Surrogate-model predictions

Calculations on a crystalline Pt3W gate on amorphous zirconia with ML-r²SCAN (remark: a learned potential made the glass) yield an unrelaxed work of separation of 2.52 J m-2.